{"formula": "In14H16N2F4", "sg": "C2/c", "xc": "ML-r2SCAN+rVV10 shifted to the HSE06 gap", "photovoltaic efficiency limit of a 0.5 μm film from direct optical transitions [%]": 16.1}